Values estimated by a neural network for known or invented materials (not simulated directly).

Calculations on KNaTiGeO5 [P-1] with ML-r²SCAN+rVV10 yield a shear modulus of 41.6 GPa.